According to ML-r2SCAN+rVV10, K3Rb6Eu3Mo3Se22 in I41/amd has a predicted bandgap volume deformation potential αV of 0.47 eV.
According to ML-r2SCAN+rVV10, ScAgTe2 in #164 has a hole effective mass in the ab plane of 0.259 mₑ.